Approximate values from a learned model for possibly hypothetical materials (not first-principles results)

ML-r2SCAN run on ZrTaTi₂Sn₂N₃O₉ (space group P1̄) finished: shear modulus = 48.6 GPa
ML-r2SCAN run on MnAu (space group Cmmm) finished: resistivity at 300 K = 12.4 μΩ cm